Crystal; Symmetry; System; Functional; Vacuum work function [eV]
Ni5B2; No. 15; (310)-oriented surface; ML-RPBE; 4.8
Zr11TaN5O4; F222; (053) surface; ML-DFT (r2SCAN); 3.0
Sc2Ni7; No. 166; (0001)-oriented surface; ML-DFT (r2SCAN); 3.6
Tc3Al2N; P4132; (310) surface; ML-DFT (r2SCAN); 4.4